Formula & Space group & Method & Absorptance averaged over the solar spectrum in the opaque limit [%] \\
\hline
Pt$_5$Sr$_2$Si$_4$ & Fmmm & ML-DFT-r2SCAN & 43 \\
La3Zn2Pd & Cmmm & ML-DFT-r2SCAN & 38 \\
Zn$_2$Pt$_5$Ti & I23 & ML-DFT-r2SCAN & 39 \\
CaPdGaSn & R3m & ML-DFT-r2SCAN & 42 \\
Ga$_3$RhZr$_3$Sb$_2$ & P$\bar{6}$2m & ML-DFT-r2SCAN & 47 \\
LaPt2Al9 & I41/amd & ML-DFT-r2SCAN & 32 \\
CoLiTe & Cmmm & ML-DFT-r2SCAN & 63 \\
Rh$_4$PtIr$_3$Ag$_4$Co$_{12}$ & Cm & ML-DFT-r2SCAN & 32 \\
Y4Cr3Co9Ge2 & Pm & ML-DFT-r2SCAN & 42 \\
Ca9Al18Zn6Ag6Pt2 & C2/m & ML-DFT-r2SCAN & 36 \\
Al$_3$Ba$_2$ & Cmcm & ML-DFT-r2SCAN & 52 \\
Au$_3$Pd$_4$Sn$_3$Ti & P1 & ML-DFT-r2SCAN & 36 \\
Bi$_4$La$_{20}$Te$_6$S$_5$N$_5$ & P$\bar{3}$m1 & ML-r2SCAN+rVV10 & 63 \\
Y$_3$Te$_2$Zr$_2$ & C2/m & ML-r2SCAN+rVV10 & 50 \\
Al$_5$Rh$_2$Hf & I4/mmm & ML-DFT-r2SCAN & 46 \\
Al$_2$AuCa & R$\bar{3}$m & ML-DFT-r2SCAN & 39 \\
Ga$_5$Cu$_7$Ca & Imm2 & ML-DFT-r2SCAN & 29 \\
Bi$_9$Cu$_{12}$Ca$_2$Ba$_4$Sb$_3$ & R3m & ML-r2SCAN+rVV10 & 51 \\
Au$_2$IrY$_8$ & C2/m & ML-DFT-r2SCAN & 46 \\
SrCa2Co6IrB2 & R-3m & ML-DFT-r2SCAN & 44 \\
Sn$_2$Ni$_3$Si$_2$ & P2$_1$/m & ML-DFT-r2SCAN & 39 \\
Sn$_3$Ir$_9$Au$_3$Si$_2$ & P$\bar{6}$2m & ML-DFT-r2SCAN & 41 \\
SbAu2Bi2 & P4/mbm & ML-DFT-r2SCAN & 25 \\
GaNi$_5$In$_6$ & Immm & ML-DFT-r2SCAN & 39 \\
Bi$_2$Ni$_2$La$_8$SbCl & Immm & ML-r2SCAN+rVV10 & 53 \\
TiCr$_2$N$_2$ & C2/m & ML-DFT-r2SCAN & 48 \\
Sr2CaSn2Sb4 & C2/m & ML-r2SCAN+rVV10 & 54 \\
La4RaTe5 & I4/m & ML-r2SCAN+rVV10 & 57 \\
Pd$_2$Sr$_2$Si & C2/c & ML-r2SCAN+rVV10 & 46 \\
Cu$_9$Th$_3$La$_2$Ba$_4$Ge$_{12}$ & P$\bar{4}$m2 & ML-DFT-r2SCAN & 49 \\
Sc4Pd3In & R-3m & ML-DFT-r2SCAN & 43 \\
Pd$_2$Ga$_9$Ca$_3$ & Immm & ML-DFT-r2SCAN & 38 \\